compound & space group & case & theory & remark & electron affinity χ [eV] \\
\hline
CsUP$_3$O$_{11}$ & P2$_1$/c, monoclinic & (021) surface, from the bulk band edges & ML-DFT-r2SCAN & - & 5.44 \\
BaAg2S2 & P-3m1 & (10-11) surface, from the bulk band edges & ML-DFT-HSE06 & - & 2.89 \\
PbCl2-type CaF$_2$ & - & (100) surface, from the bulk band edges & ML-DFT-r2SCAN & - & -0.12 \\
GaSbSe & P2$_1$/c, monoclinic & (001) surface, from the bulk band edges & ML-DFT-HSE06 & - & 3.83 \\
Mg$_5$CaO$_6$ & C2/m, monoclinic & (111) surface, from the bulk band edges & ML-DFT-HSE06 & - & -0.55 \\
Er$_2$Zn(SO$_4$)$_2$(TeO$_3$)$_2$ & P$\bar{1}$, triclinic & (011) surface, from the bulk band edges & ML-DFT-r2SCAN & 4f levels left out & 3.17 \\
Th$_2$Se$_9$ & C2/c, monoclinic & (010) surface, from the bulk band edges & ML-r2SCAN+rVV10 & - & 4.35 \\
RbSr2I5 & I4/mcm & (100) surface, from the bulk band edges & ML-DFT-HSE06 & - & 2.11 \\
ErPO4 & I41/amd & (310) surface, from the bulk band edges & ML-r2SCAN+U & 4f levels left out & 0.86 \\
Cr$_2$GeO$_4$ & Fddd, orthorhombic & (101) surface, from the bulk band edges & ML-r2SCAN+U & - & 2.87 \\
AgAu$_2$ScGa$_2$O$_6$ & C2/m, monoclinic & (111) surface, from the bulk band edges & ML-DFT-r2SCAN & - & 4.05 \\
Ba$_4$Zr$_6$TiCO$_{16}$ & P2$_1$, monoclinic & (001) surface, from the bulk band edges & ML-DFT-r2SCAN & - & 1.98 \\
Rb3Y2SbTe6 & C2/m & (10-1) surface, from the bulk band edges & ML-DFT-HSE06 & - & 2.55 \\
RuSbTe & P2$_1$/c, monoclinic & (001) surface, from the bulk band edges & ML-DFT-HSE06 & - & 3.81 \\
CsNH$_2$SO$_3$ & P2$_1$/c, monoclinic & (001) surface, from the bulk band edges & ML-DFT-r2SCAN & - & 0.58 \\
MgCdS$_2$ & R3m, rhombohedral & (01$\bar{1}$8) surface, from the bulk band edges & ML-r2SCAN+rVV10 & - & 4.06 \\
CrSb$_6$O$_8$(SO$_4$)$_2$ & P$\bar{1}$, triclinic & (001) surface, from the bulk band edges & ML-DFT-HSE06 & - & 3.39 \\
Ba$_3$Tb$_2$O$_6$ & P4$_2$/mnm, tetragonal & (201) surface, from the bulk band edges & ML-DFT-r2SCAN & 4f levels left out & 0.54 \\
Ruddlesden–Popper Ba$_3$Zr$_2$O$_7$ & - & (001) surface, from the bulk band edges & ML-DFT-r2SCAN & - & 0.30 \\
Cs2NbTe3 & Cmcm & (001) surface, from the bulk band edges & ML-DFT-HSE06 & - & 2.66 \\
P$_8$H$_{24}$Cl$_4$N$_2$Pb & Cmc2$_1$, orthorhombic & (100) surface, from the bulk band edges & ML-DFT-HSE06 & - & 2.07 \\
Mg$_{14}$MnTiO$_{16}$ & Pmmm, orthorhombic & (100) surface, from the bulk band edges & ML-r2SCAN+U & - & 0.58 \\
Rb$_2$CeO$_2$Cl$_4$ & C2/m, monoclinic & (111) surface, from the bulk band edges & ML-r2SCAN+rVV10 & - & 4.98 \\
Sr$_{16}$Cu$_7$WO$_{28}$ & P1, triclinic & (100) surface, from the bulk band edges & ML-DFT-HSE06 & - & 2.30 \\